{"formula": "amorphous Ta79Y14Al7 oxide", "xc": "ML-r2SCAN+rVV10", "remark": "a learned potential made the glass", "Young's modulus [GPa]": 94}